Surrogate-model predictions for materials that may not exist (not simulated directly):

* rhombohedral Al4 Ir1 Pd3 (space group #146): ML-r²SCAN incompressibility 179 GPa
* Fe4Si2Ni2Br (space group F222): ML-r²SCAN modulus of rigidity 36.6 GPa
* amorphous As<sub>24</sub>Ge<sub>9</sub>Se<sub>67</sub>: ML-r2SCAN+D3 (remark: a learned potential made the glass) predicted bandgap without tail states 1.75 eV
* SrCuP (space group P63/mmc), (10-12) surface: ML-RPBE energy of adsorption of CO (GGA-RPBE) -0.82 eV
* orthorhombic Ge1 La2 Si3 (space group #25), (001) slab: ML-BEEF-vdW, on RPBE's structures ΔE<sub>ads</sub> of H* (DFT, BEEF-vdW) -0.01 eV
* Al (space group Fm-3m), dilute Cu solute: ML-r²SCAN impurity solution energy relative to its pure element -0.09 eV
* rhombohedral Ca1 Cu2 Ge1 (space group #166): ML-r²SCAN modulus of rigidity 34.6 GPa
* cubic Ca1 Hf7 O12 (space group #204): ML-r2SCAN+U (remark: without LO-TO splitting) highest optical phonon frequency at Γ 672 cm-1
* Na4InIr3S8 (space group R-3m), Ir on Na's site, in the growth that favours it most: ML-r2SCAN with HSE06 band edges (remark: further charges may be stable) defect formation enthalpy with the Fermi energy at midgap 1.99 eV
* Fm-3m ErAs(100) on C2/c GdNbO4(010): ML-r2SCAN+rVV10 with HSE06 band edges (remark: this method failed a lab check; 4f levels left out) electron barrier height 0.64 eV
* Mg3N2 (space group C2/m): ML-r²SCAN m<sub>h</sub> 1.82 m_0
* Al solute in Ir at 600 K: ML-r²SCAN free energy of grain boundary segregation -0.24 eV
* SrAl2Te2S2 (space group R-3m), neutral S vacancy, S-rich: ML-r2SCAN+rVV10 defect formation enthalpy ΔH<sub>f</sub> 3.68 eV
* PbHfO<sub>3</sub>/BaSn<sub>0.5</sub>Ge<sub>0.5</sub>O<sub>3</sub> heterojunction on Ba<sub>0.5</sub>Pb<sub>0.5</sub>Zr<sub>0.5</sub>Ge<sub>0.5</sub>O<sub>3</sub>(001): an ML model of a dielectric-dependent hybrid + SOC (remark: this method failed a lab check) E<sub>v</sub>(PbHfO<sub>3</sub>) - E<sub>v</sub>(BaSn<sub>0.5</sub>Ge<sub>0.5</sub>O<sub>3</sub>) 0.94 eV
* triclinic Co1 Gd2 La2 Mn1 Sn4 (space group #1): ML-r²SCAN predicted band gap 0.00 eV
* orthorhombic Ba1 Bi2 Nb2 O9 (space group #36), substitutional chromium on the niobium site: ML-r2SCAN with HSE06 band edges (remark: further charges may be stable) (0/-) acceptor level above the valence band 1.79 eV
* monoclinic Al12 Ir2 Ta3 Ti4 (space group #12): ML-r²SCAN enthalpy of formation -0.51 eV per atom
* monoclinic Ca2 Na3 O6 Os1 (space group #12), at 300 K: ML-r²SCAN lattice thermal conductivity κ<sub>pure</sub> of isotopically pure material 5.4 W/m-K
* Ge/Si0.59375Ge0.28125Sn0.125 on GaAs(001): ML-HSE06 + SOC (remark: this method failed a lab check) E<sub>v</sub>(Ge) - E<sub>v</sub>(Si<sub>0.59375</sub>Ge<sub>0.28125</sub>Sn<sub>0.125</sub>) 0.30 eV
* 1L-WSSe (S side down) on a Sn(100) electrode: ML-r2SCAN+rVV10 with HSE06 band edges (remark: this method failed a lab check) electron barrier height 0.49 eV
* orthorhombic Dy3 In1 O6 (space group #58): ML-r²SCAN m<sub>h</sub> 2.81 m_0
* CaO(100)/CdGeAs<sub>2</sub>(100) junction: ML-r2SCAN+rVV10 with HSE06 band edges E<sub>v</sub>(CaO) - E<sub>v</sub>(CdGeAs<sub>2</sub>) -2.43 eV
* tetragonal Cl3 Cs4 Fr2 H3 S3 (space group #129): ML-r2SCAN+rVV10 electron effective mass 0.49 m_0
* amorphous Sb74Mg26 oxide: an ML model of a learned potential specific mass 4.26 g/cm^3